Output of a DFT surrogate for possibly hypothetical materials (not first-principles results).

Calculations on LiAt (lithium astatide) (#186) (temperature: 300) with ML-r2SCAN+rVV10 yield a r2SCAN-BTE orientationally averaged lattice thermal conductivity at room temperature in the isotopically pure limit of 2.26 W/(m·K).
Calculations on non-crystalline silicon zinc oxynitride (Si0.72Zn0.28O0.86N0.573) with ML-r2SCAN with HSE06's shift (remark: a learned potential made the glass; this method failed a lab check) yield an estimated band gap energy by the Tauc method of 4.27 eV.
With ML-DFT-HSE06, we obtain for MgCaTe2 (P3m1) a high-frequency relative permittivity of 5.27.
Calculations on the (100) surface plane of AsI5 (#129) with ML-r2SCAN+rVV10 yield a valence band maximum below the vacuum level of 6.06 eV.
With ML-r2SCAN+rVV10, we obtain for RbGa2Cl7 (Pna21) a hole effective mass mh* of 14.9 m_e.
Calculations on GaRhS3 (Pnma) with ML-DFT-HSE06 yield a high-frequency relative permittivity of 7.17.
With ML-r2SCAN with HSE06 band edges, we obtain for N incorporated on the Se sublattice in CuAl3As2Se2 (#115) (at the chemical potential limit most favorable to the defect) (remark: further charges may be stable) a formation energy with the Fermi level at midgap of 2.36 eV.
Calculations on Mg incorporated on the Al sublattice in In3AlAs4 (#215) with ML-DD-RSH-CAM (remark: further charges may be stable) yield an E(0/−1) - E_VBM of 0.03 eV.
Calculations on Cu3PO4 (copper(I) phosphate) (#164) with ML-DFT-r2SCAN yield an electronic part of the relative permittivity at the r²SCAN level of 4.67.
With ML-r2SCAN on a learned potential's paths, we obtain for Ca interstitial migration in tetragonal calcium tungsten oxide (ion charge: 2, path: the easiest) a diffusion barrier of 0.48 eV.
With ML-DFT-r2SCAN, we obtain for the MgGa2/InAs (110) interface an interface energy of 0.36 J/m².
Calculations on a GaAs0.25P0.75/GaAs0.8125P0.1875 heterostructure on a (001) GaAs substrate with ML-HSE06 + spin-orbit coupling (remark: this method failed a lab check) yield a valence band offset Ev(GaAs0.25P0.75) − Ev(GaAs0.8125P0.1875) of -0.14 eV.
Calculations on Pd7GeSb2 (I4/mmm) with ML-DFT-r2SCAN yield an estimated band gap Eg of 0.00 eV.
Calculations on Cd(0001) on Mo2N(100) (anti-anatase structure) with ML-r2SCAN+rVV10 (remark: this method failed a lab check) yield an ideal work of separation of 1.88 J/m².
With ML-r2SCAN+rVV10 with HSE06 band edges, we obtain for a LaAlO3 (01-12) [R-3c]/SrMg2N2 (0001) [P-3m1] heterostructure a valence band offset Ev(LaAlO3) − Ev(SrMg2N2) of -1.88 eV.
With ML-DFT-r2SCAN, we obtain for the (0001) surface of YPd2In3 (P6/mmm) a surface energy per unit area of 1.10 J/m².
With ML-r2SCAN+rVV10, we obtain for amorphous Sn34In29Se37 (remark: a learned potential made the glass) a mass density ρm of 5.85 g/cm3.
With ML-r2SCAN with HSE06's shift, we obtain for non-crystalline Te0.54S0.36Sb0.1 (remark: a learned potential made the glass; this method failed a lab check) an estimated band gap energy by the Tauc method of 0.66 eV.
With ML-DFT-r2SCAN, we obtain for Ag3Sc(AsO4)2 (#12) a CBM effective mass of 0.40 m_e.
With ML-DFT-r2SCAN, we obtain for a neutral N vacancy in Sc3Ti9Zn4N4 (#74) (in the nitrogen-rich limit) a defect formation energy of 4.86 eV.
Calculations on Ca3ICl5 (#65) with ML-r2SCAN+rVV10 yield a CBM effective mass of 0.93 m_e.
Calculations on Ag3(PBr6)Cl2 (#12) with ML-DFT-r2SCAN yield a CBM effective mass of 0.72 m_e.
With ML-r2SCAN+U+rVV10, we obtain for VBrCl (#156) a CBM effective mass of 4.3 m_e.
Calculations on an In0.3125Al0.3125Ga0.375As0.5Sb0.5/In0.875Al0.125As heterostructure on a (110) InAs substrate with ML-HSE06 + spin-orbit coupling (remark: this method failed a lab check) yield a conduction band offset Ec(In0.875Al0.125As) − Ec(In0.3125Al0.3125Ga0.375As0.5Sb0.5) of -0.54 eV.
With ML-r2SCAN+rVV10 with HSE06 band edges, we obtain for ML InSe/RuO2 (110) (remark: this method failed a lab check) a Schottky barrier to the conduction band of 1.15 eV.
With ML-DFT-r2SCAN, we obtain for Cd3Mn12CoS16 (#217) an estimated band gap Eg of 1.34 eV.
Calculations on CsEuAsS3 (#14) with ML-r2SCAN+rVV10 yield a hole effective mass mh* of 37 m_e.
Calculations on Sr interstitial migration in Sr3Cr2HfO9 (#5) (ion charge: 3, path: the easiest) with ML-HSE06 on a learned potential's paths yield a diffusion barrier of 0.70 eV.
Calculations on Sc3Mn2CrTe2O16 (Pm) with ML-DFT-HSE06 yield an estimated band gap Eg of 2.65 eV.
Calculations on the (02-27) surface plane of Y2Ru3Ga (#166) with ML-DFT-r2SCAN yield a workfunction of 3.53 eV.
With an ML model of a dielectric-dependent hybrid + spin-orbit coupling, we obtain for an AgTaO3/Ba0.5Pb0.5TiO3 heterostructure on a (001) BaHf0.25Ti0.75O3 substrate (remark: this method failed a lab check) a conduction band offset Ec(Ba0.5Pb0.5TiO3) − Ec(AgTaO3) of -0.35 eV.
With ML-DFT-r2SCAN, we obtain for Ba4Mg3In (#123) a plasma frequency ωp of 3.17 eV.